These calculated values have been blurred a little, so none is exact.

With the approximate r²SCAN+rVV10 functional, the ideal work of separation (unrelaxed) for monolayer molybdenum ditelluride supported on CuZn(110) works out to 1.0 J/m^2.
The short answer is that the approximate HSE06 change in the band offsets of In0.25Ga0.75As relative to GaAs for Sc in place of Ga or In at the interface of In0.25Ga0.75As on GaAs(001) (1.56×10¹⁴ per cm²) is 0.0 eV.
The table lists the approximate r²SCAN+rVV10 with HSE06 band edges conduction band offset ΔE_c (positive if lower in MgAl2O4) for an orthorhombic antimony selenide (100)/cubic magnesium aluminate (110) heterostructure as about -3.80 eV.
Turning to a CsCl-type thallium chloride (110)/tetragonal copper aluminum diselenide (110) heterostructure, the approximate r²SCAN+rVV10 with HSE06 band edges conduction band offset ΔE_c (positive if lower in CuAlSe2) amounts to -1.3 eV.
With exchange and correlation described by approximate HSE06, the solute segregation energy ΔE_seg referenced to a bulk-like site in Ge for thallium occupying Ge or Si lattice sites at the interface of germanium on (111)-oriented silicon (impurity sheet density 1.95×10¹⁴ cm⁻²) is about 0.02 eV.
The approximate HSE06 value of the binding energy E_b (neutral pair from neutral constituents, > 0 is attractive) for the C–C complex (C_O–C_O) in baddeleyite (ZrO2) (remark: a level of C_O–C_O may be missing) is 5.10 eV.
Using approximate r²SCAN (Ansatz, on VASP's structure, k points: 3, spin orbit: False), we find that the electron injection barrier shift for substitutional Sb on Si site 8 of plane 5, with 4 Si nearest neighbors, in wide sample 1 of an amorphous Ti0.50Si0.50 contact to Si is about -0.3 eV.
Here the ΔE (substituting for Si in Si atomic layer 3, relative to the main interface site) for Be in place of Ge or Si at the interface of Si0.5Ge0.5 on Si(110) (1.19×10¹⁴ per cm²) (remark: the alloy is an ordered stand-in) is given by approximate r²SCAN as about 0.52 eV.
The approximate HSE06 functional places the energy barrier for migration along [0 0 1] for Zr migration by the interstitial mechanism in SnO2 (P42/mnm, rutile, charge +4) at 1.51 eV.
The approximate r²SCAN with HSE06 band edges data give the φ_Bn for TaRh3 in contact with InAlP2(001) (remark: this method failed its lab check) as 1.2 eV.
Approximate r²SCAN puts the binding energy E_b ((F_S–N_S)′ formed from F_S× + N_S′, > 0 is attractive) for the F–N complex (F_S–N_S) in 2H-MoS2 (P6_3/mmc) at 0.4 eV.
In the case of an orthorhombic tantalum(V) nitride (110)/hexagonal aluminum nitride (11-20) heterostructure, the valence band offset ΔE_v (positive if lower in AlN) from approximate r²SCAN+rVV10 with HSE06 band edges is about 0.01 eV.
For the Si–Sr complex (Si_Hf–Sr_Hf) in monoclinic HfO2 (remark: some electrons of Si_Hf–Sr_Hf(-4) may be the host's own), the metastable transition level (-3/-4) below E_c expected from approximate HSE06 is 0.00 eV.
